Estimated by a model fitted to DFT

## Ti₂O₃(112̄0) [R3̄c]/Sr₄As₂O(101) [I4/mmm] stack
estimated r2SCAN+rVV10 results
remark: this method failed a lab check: work of separation
work of separation: 1.19 J/m^2

## Fe₃Al₂Si₄(001) [Cmcm]/TlErS₂(0001) [R3̄m] stack
estimated r2SCAN+rVV10 results
remark: this method failed a lab check: work of separation
work of separation: 0.7 J/m^2